| crystal | method | remark | result |
|---|---|---|---|
| BiNbO4(100)/Na2PtO2(001) interface | ML-r²SCAN+rVV10 with HSE06 band edges | - | valence band lineup (BiNbO4 measured from Na2PtO2) -2.31 eV |
| Sr3Sn2O7(100)/NaTmS2(10-14) interface | ML-r²SCAN+rVV10 with HSE06 band edges | 4f levels left out | valence band lineup (Sr3Sn2O7 measured from NaTmS2) -1.97 eV |
| hexagonal MoTe2(0001)/Cr2O3(0001) interface | ML-r²SCAN+rVV10 with HSE06 band edges | - | valence band lineup (MoTe2 measured from Cr2O3) 1.15 eV |
| P21/m TiS3(10-1) on C2/m Ga2O3(100) | ML-r²SCAN+rVV10 with HSE06 band edges | - | valence band lineup (TiS3 measured from Ga2O3) 2.43 eV |
| Ar(111)/Ge(111) interface | ML-r²SCAN+rVV10 with HSE06 band edges | - | valence band lineup (Ar measured from Ge) -6.18 eV |
| SrBi2O4(100)/As2Te3(001) interface | ML-r²SCAN+rVV10 with HSE06 band edges | - | valence band lineup (SrBi2O4 measured from As2Te3) -1.15 eV |
| Si(111)/InSe(0001) [P63/mmc] interface | ML-r²SCAN+rVV10 with HSE06 band edges | - | valence band lineup (Si measured from InSe) 0.00 eV |
| I4/mmm K2HgO2(001) on P3221 SiO2(01-11) | ML-r²SCAN+rVV10 with HSE06 band edges | - | valence band lineup (K2HgO2 measured from SiO2) 5.83 eV |
| MgBe2N2(0001)/monoclinic HfZrO4(001) [ferroelectric hafnia (100)] interface, coincidence cell 3 | ML-r²SCAN+rVV10 with HSE06 band edges | - | valence band lineup (MgBe2N2 measured from HfZrO4) 2.51 eV |
| AlInP2(100) [zincblende (110)]/ScNiSb(110) interface | ML-r²SCAN+rVV10 with HSE06 band edges | - | valence band lineup (AlInP2 measured from ScNiSb) -1.17 eV |
| SrSi6N8(010)/trigonal SiO2(01-11) interface | ML-r²SCAN+rVV10 with HSE06 band edges | - | valence band lineup (SrSi6N8 measured from SiO2) 2.70 eV |
| R-3m RbErO2(10-14) on P-43m Cu3VS4(100) | ML-r²SCAN+rVV10 with HSE06 band edges | 4f levels left out | valence band lineup (RbErO2 measured from Cu3VS4) -0.48 eV |
| Pm-3m BaZrO3(100) on F-43m CdTe(110) | ML-r²SCAN+rVV10 with HSE06 band edges | - | valence band lineup (BaZrO3 measured from CdTe) -2.03 eV |
| BAs(110)/AgAlSe2(101) interface | ML-r²SCAN+rVV10 with HSE06 band edges | - | valence band lineup (BAs measured from AgAlSe2) 0.89 eV |
| hexagonal Si3N4(10-10)/Zn3P2(001) interface | ML-r²SCAN+rVV10 with HSE06 band edges | - | valence band lineup (Si3N4 measured from Zn3P2) -2.08 eV |
| Ca2ZnN2(001)/CdTe(110) interface, coincidence cell 2 | ML-r²SCAN+rVV10 with HSE06 band edges | - | valence band lineup (Ca2ZnN2 measured from CdTe) 0.83 eV |
| P63/mmc GaS(0001) on R-3m Ba2PCl(01-12), fit 2 | ML-r²SCAN+rVV10 with HSE06 band edges | - | valence band lineup (GaS measured from Ba2PCl) -1.72 eV |
| CuCrO2(11-20)/AlGaN2(100) [wurtzite (11-20)] interface | ML-r²SCAN+rVV10 with HSE06 band edges | - | valence band lineup (CuCrO2 measured from AlGaN2) 0.80 eV |
| Pnma CaZrO3(100) on Fdd2 Au2O3(110) | ML-r²SCAN+rVV10 with HSE06 band edges | - | valence band lineup (CaZrO3 measured from Au2O3) -0.80 eV |
| RbMnF3(100)/CsPbCl3(110) interface | ML-r²SCAN+rVV10 with HSE06 band edges | - | valence band lineup (RbMnF3 measured from CsPbCl3) -1.41 eV |
| Sc2S3(001)/SnO(001) interface | ML-r²SCAN+rVV10 with HSE06 band edges | - | valence band lineup (Sc2S3 measured from SnO) -1.12 eV |
| Zn3Mo2O9(001)/TiO2(110) [P42/mnm] interface | ML-r²SCAN+rVV10 with HSE06 band edges | - | valence band lineup (Zn3Mo2O9 measured from TiO2) 0.15 eV |
| P63/mmc InGaO3(10-12) on Fm-3m NaF(100) | ML-r²SCAN+rVV10 with HSE06 band edges | - | valence band lineup (InGaO3 measured from NaF) 1.66 eV |
| Sr3SiO5(101)/trigonal SiO2(10-11) interface, coincidence cell 2 | ML-r²SCAN+rVV10 with HSE06 band edges | - | valence band lineup (Sr3SiO5 measured from SiO2) 2.91 eV |
| SrS(100)/LiO(10-12) interface, coincidence cell 2 | ML-r²SCAN+rVV10 with HSE06 band edges | - | valence band lineup (SrS measured from LiO) 1.11 eV |
| Fm-3m PbS(100) on Pm-3m Mg3NF3(100) | ML-r²SCAN+rVV10 with HSE06 band edges | - | valence band lineup (PbS measured from Mg3NF3) 2.13 eV |
| B(11-20)/BeS(110) interface | ML-r²SCAN+rVV10 with HSE06 band edges | - | valence band lineup (B measured from BeS) 2.86 eV |
| Fd-3m Si(100) on Pm-3m KTaO3(110) | ML-r²SCAN+rVV10 with HSE06 band edges | - | valence band lineup (Si measured from KTaO3) 3.22 eV |
| SrTiO3(100)/SrTiO3(100) interface, coincidence cell 2 | ML-r²SCAN+rVV10 with HSE06 band edges | - | valence band lineup (film measured from the substrate) 0.04 eV |
| CrI3(0001)/AlSb(111)B interface | ML-r²SCAN+rVV10 with HSE06 band edges | - | valence band lineup (CrI3 measured from AlSb) -0.95 eV |
| TlInSe2(211)/SrTe(100) interface | ML-r²SCAN+rVV10 with HSE06 band edges | - | valence band lineup (TlInSe2 measured from SrTe) 0.19 eV |
| ZnO(0001)A/PbSe(100) interface | ML-r²SCAN+rVV10 with HSE06 band edges | - | valence band lineup (ZnO measured from PbSe) -2.15 eV |